According to ML-r2SCAN, the (001) Ni2Pt surface (P-1) has a surface energy of 2.02 J/m².
At the ML-r2SCAN level, the (10-11) surface of SrSn2P2 (R-3m) shows a surface energy of 0.46 J/m².
At the ML-r2SCAN level, the (100) Ba4Ag2O surface (I4/mmm) shows a surface energy of 0.37 J/m².
According to ML-r2SCAN+rVV10, the (001) Y3Rh2Cd surface (P4/mmm) has a surface energy of 1.25 J/m².